Approximate values from a learned model for known or invented materials (not simulated directly)

When MgScFePd in C2/c is calculated with ML-r2SCAN, the estimated band gap is 0.00 eV.

When the O self-interstitial in yttrium orthoborate in Pnma (in the growth regime where the defect forms most readily) is calculated with ML-r2SCAN with HSE06 band edges (remark: further charges may be stable), the formation energy with Fermi level in mid gap is 1.28 eV.

We ran ML-r2SCAN on a dilute Sn impurity in wolfram in Im-3m and found that its heat of solution from its element is 1.84 eV.

We ran ML-r2SCAN on WZr in Fm-3m and found that its formation energy is 0.16 eV per atom.

We ran ML-r2SCAN on the (100) surface of Ca3Bi6Pb2O14 in P-1 (from the bulk band edges) and found that its ionization energy is 4.72 eV.

When Ni2O(OH)2 in P-3m1 is calculated with ML-r2SCAN, the electronic permittivity by r2SCAN is 4.11.

When Cu(100) on a NaInS2(10-14) substrate is calculated with ML-r2SCAN+rVV10 with HSE06 band edges (remark: this method failed a lab check), the electron barrier is 0.34 eV.

We ran ML-r2SCAN+rVV10 on Tl3SbSe3 in P2_13 and found that its estimated band gap is 1.35 eV.

When DyFe4Cd in I-43m is calculated with ML-r2SCAN (remark: without LO-TO splitting), the highest zone-center phonon is 294 cm⁻¹.

We ran ML-r2SCAN on paired Rh-on-Y and Y-on-Rh antisites in Y2Sc4Rh3B6 in P6/mmm (charge: 0) and found that its energy to exchange two nearby atoms is 3.65 eV.

When HfZrS2Br2 in P-6m2 is calculated with ML-r2SCAN+D4, the bulk modulus is 33.4 GPa.

We ran ML-r2SCAN on Cd4BeO5 in R3m and found that its electronic permittivity is 5.55.

When a neutral vacant Te site in NiTiTe2 in R3m (in the tellurium-rich limit) is calculated with ML-r2SCAN, the formation energy is 2.96 eV.

We ran ML-r2SCAN, from the Fermi surface on La2Zn15In2 in R-3m and found that its mean plasma frequency is 4.02 eV.

When a dilute Mn impurity in elemental tin in I4_1/amd is calculated with ML-r2SCAN, the heat of solution from its element is 0.54 eV.

We ran ML-r2SCAN on Zr5Ga2C3 in R-3m and found that its bulk modulus is 146 GPa.

We ran ML-r2SCAN on K3LuSi2O7 in P63/mcm and found that its electron effective mass is 0.54 electron masses.

When Ag16PbTi15O40 in Cm is calculated with ML-r2SCAN+U, the estimated band gap is 1.57 eV.

We ran ML-r2SCAN on the (100) MgNi2 surface in Fd-3m and found that its surface energy is 1.89 J/m².

When Lu2MgY4HfO12 in Pm is calculated with ML-HSE06, the static dielectric constant is 19.8.

We ran ML-r2SCAN on Ta51Ti43Fe6 metallic glass (at.%) (remark: a learned potential made the glass) and found that its density is 11.09 g/cm³.

When Bi(0001) on a Mo2N(101) substrate is calculated with ML-r2SCAN+rVV10 (remark: this method failed a lab check), the work of separation is 1.36 J/m².

We ran ML-r2SCAN on a dilute Ca impurity in copper in Fm-3m and found that its heat of solution from its element is 1.51 eV.

When Mo(110) on a B-terminated AlB2(0001) substrate is calculated with ML-r2SCAN+rVV10 (remark: this method failed a lab check), the work of separation is 5.22 J/m².

We ran ML-r2SCAN on amorphous SiO2/HfO2 with an oxide layer of 50% Sn and 50% Te (remark: a learned potential made the glass; this method failed a lab check; the HfO2 is largely crystalline) and found that its threshold shift is -0.415 V.

We ran ML-r2SCAN+rVV10 with HSE06 band edges on YF3(010) on a SrPo(100) substrate and found that its valence offset (film less substrate) is -6.73 eV.

When hexagonal MoTe2(0001) on a RbErS2(0001) substrate is calculated with ML-r2SCAN+rVV10 with HSE06 band edges (remark: 4f levels left out), the valence offset (film less substrate) is -0.65 eV.

When the (010) NaCu2NbS4 surface in Ama2 is calculated with ML-r2SCAN+rVV10, the surface energy is 0.27 J/m².

We ran ML-r2SCAN on dipotassium disulfide in P-62m (at a temperature of 300 K) and found that its isotopically pure lattice thermal conductivity is 1.65 W/(m K).

When the (111) surface of PbSnTe2 in P4/m is calculated with ML-r2SCAN, the surface energy is 0.15 J/m².

We ran ML-r2SCAN+rVV10 on a-HfO2–SiO2–Ta2O5 (70.7 mol% HfO2, 20.7 mol% SiO2, 8.7 mol% Ta2O5) (remark: a learned potential made the glass) and found that its density is 7.76 g/cm³.

We ran ML-r2SCAN on a learned potential's paths on Va_Cr migration in Rh2O3(II)-type chromium sesquioxide (ion charge: 3, path: the easiest) and found that its migration barrier is 2.63 eV.